# Values estimated by a neural network for real and hypothetical materials (not simulated directly)

Crystal & Symmetry & Theory & Result \\
\hline
Cu$_4$CdP$_{12}$ & P2$_1$/c, #14 & ML-DD-r2SCANH with spin-orbit coupling & DD-r2SCANH minimum direct gap minus fundamental gap 0.087 eV \\
Ba3CoPt & C2/m & ML-r2SCAN meta-GGA & Q$_{LSP}$ (−ε′/ε″) at 633 nm 0.03 \\
MgRh$_3$Ga$_2$ & P$\bar{3}$m1, #164 & ML-r2SCAN meta-GGA & rms band velocity at the Fermi level 7.89 ×10⁵ m/s \\
Y$_3$CuSnPdF$_{15}$ & Cmm2, #35 & ML-r2SCAN shifted to the HSE06 gap & birefringence at 589 nm 0.111 \\
Li$_3$Al$_5$Ga$_2$B$_6$O$_{21}$ & P1, #1 & ML-r2SCAN meta-GGA & r²SCAN bandgap excluding SOC 5.51 eV \\
BaW$_5$VAsSe$_7$ & P1, #1 & ML-r2SCAN meta-GGA & E-modulus 88 GPa \\
Dy$_4$Hf$_2$Mg$_3$TaAu & Pmm2, #25 & ML-r2SCAN meta-GGA & C66 41.4 GPa \\
La$_2$Ga$_2$Te & R$\bar{3}$m, #166 & ML-r2SCAN+rVV10 & imaginary relative permittivity (2nk) at 633 nm 15.1 \\